ordered Cd<sub>0.5</sub>Zn<sub>0.5</sub>GeP<sub>2</sub> [I-4, tetragonal], manganese atom occupying a germanium lattice site by an ML model of the study of a defect (r2SCAN, against HSE06's band edges) (remark: further charges may be stable) → defect formation energy (DFE) with E<sub>F</sub> at the center of the band gap, under defect-favoring growth conditions 0.93 eV
GaCo<sub>2</sub>La<sub>2</sub> [Cmmm, orthorhombic] by ML-r²SCAN → estimated E<sub>gap</sub> 0.00 eV
NiGa on In2AsP(001) by ML-r²SCAN → interface energy 0.86 J/m2
As4Se4 [P21/c] by ML-DD-RSH-CAM with spin-orbit coupling → estimated E<sub>gap</sub> 2.13 eV
AsZn<sub>2</sub>HgS<sub>4</sub> [P-1, triclinic], missing arsenic atom by ML-HSE06 (remark: further charges may be stable) → acceptor ionization energy (0/1-) 1.06 eV
Cr<sub>3</sub>AuSe<sub>2</sub> [I4/mmm, tetragonal], (001) slab by ML-r2SCAN+rVV10 → work function Φ 4.66 eV
Ba<sub>2</sub>MgB<sub>2</sub>O<sub>6</sub> [R-3m, rhombohedral], silver atom occupying a magnesium lattice site, at the chemical potential limit most favorable to the defect by ML-r2SCAN with HSE06 band edges (remark: further charges may be stable) → defect formation energy with E<sub>F</sub> halfway between the VBM and CBM 0.16 eV
monolayer GeS on ZrN(100) by ML-r2SCAN+rVV10 with HSE06 band edges (remark: this method failed a lab check) → electron injection barrier 0.38 eV
Zr18Fe2Pd6Ru15Pt4 [R3] by ML-r²SCAN → shear modulus μ 71 GPa
terbium metaborate [P1, triclinic] by ML-r²SCAN → optical permittivity ε<sub>opt</sub> 2.94
glassy Se-Sb-Ge-S (23 at.% Sb, 13 at.% Ge and 11 at.% S, balance Se) by ML-r2SCAN+D3 (remark: a learned potential made the glass) → energy of formation (E<sub>form</sub>) -0.19 eV/atom
In<sub>x</sub>Al<sub>1−x</sub>As (x = 0.0625)–GaAs<sub>1−x</sub>Sb<sub>x</sub> (x = 0.5) heterointerface grown on GaP(001) by ML-HSE06+SOC (remark: this method failed a lab check) → conduction band offset ΔE<sub>c</sub> (positive if lower in In<sub>0.0625</sub>Al<sub>0.9375</sub>As) 0.22 eV
BaGe<sub>2</sub>Se<sub>5</sub> [Pccn, orthorhombic] by ML-r2SCAN and r2SCAN+rVV10 → optical permittivity ε<sub>opt</sub> 6.53
amorphous Ge17Ga37Se46 by an ML model of a learned potential → ρ 4.66 g cm⁻³
β-Ga<sub>2</sub>O<sub>3</sub>(-201) contacted by Ni<sub>3</sub>Ge by ML-r2SCAN with HSE06 band edges (remark: this method failed a lab check) → electron injection barrier 0.65 eV
ZnInGaSe2S2 [P1], Se on Zn's site, in the growth that favours it most by ML-r2SCAN with HSE06 band edges (remark: further charges may be stable) → defect formation energy with E<sub>F</sub> halfway between the VBM and CBM 1.58 eV